Estimates, from a fitted model

For each compound: ML-estimated formation enthalpy [eV/atom]; ML-estimated bulk modulus K [GPa]; ML-estimated coefficient of thermal conductivity [W/(m K)]; ML-estimated atomic volume Ω [Å³ per atom]; ML-estimated Debye temperature θ_D [kelvin]
MgRu2, -0.01 181 19 15.3 345
Br2O5, 0.03 17.1 2.2 15.9 222
Co5Si3, -0.45 208 13 11.1 522
DyO2, -3.36 177 5.2 12.6 419
Bi3LiCl10, -1.17 23.8 0.49 26 165
HoY (Pnma), -0.07 41.3 11 32 199
Zn8ZrHo3, -0.43 79 20 19.0 296
YNO4 (I41/amd), -1.79 93 5.6 11.9 433
ZrTeO3, -2.47 77 2.7 15.2 335
RhCo3, -0.02 199 100 11.9 426
SnCoS3, -0.52 46.5 3.0 19.4 280
HoNdO3, -3.83 152 2.2 14.6 403
AlKBr4, -1.67 10.1 0.58 35 132
STe, 0.00 17.0 1.9 28 166
Na3As7S19, -0.33 16.0 1.6 24 205
Al3H12KMg, -0.16 17.3 3.7 13.2 412
Ag2Ge8O17, -1.72 112 3.5 12.6 402
Cs3MoN3, -0.47 26.7 1.3 26 163
CuH14SO11, -1.08 25.2 1.8 8.7 381
AsNO (Pmmn), -0.47 36.0 12 14.9 331